Estimates, from a fitted model

# ML-estimated static dielectric constant
Mg0.94Ca0.06O | 10.8
Pd₀.₃Co₀.₇Cl | 6.9
CaEu₂S₄ | 13.7
ZnAlSiO4(OH) | 7.5
Sr4AlSbO8 | 14.6
NiFeO₂ | 12.7
Li₂CaV₄O₁₂ | 8.9
HO₄CY | 8.9
Zr0.3Ge0.7O2 | 16.4
Fe2S3 | 16.9
SrTePb₂O₆ | 37.2
Ba₃Sc₄B₃As₃O₂₁ | 11.6
CaHf₄Cu₃O₁₂ | 38.5
Ba0.96Ca0.04F2 | 7.6
K2CoAs4O12 | 7.5
C2/m Sr₇Ir₆O₁₉ | 20.0
In₁.₉₅Sc₀.₀₅O₃ | 11.7
Y₂MgSnTe₆ | 17.7
CaGeSnO₅ | 14.6
K₂Si₃GeO₉ | 6.8
Pnma SrBrCl | 8.5
BaTa2O6 | 51
La₃Si₂HI₆O₉ | 9.2
CsYTmH₂S₂ | 12.4